ML-r2SCAN+rVV10 with HSE06 band edges gives monoclinic Sc2Si2O7(110) on top of rhombohedral SrZrN2(10-14) a valence-band offset (Sc2Si2O7 minus SrZrN2) of -3.24 eV.
ML-r2SCAN gives SmOsSb [P6_3/mmc] an electron-phonon resistivity at 300 K of 74 μΩ-cm.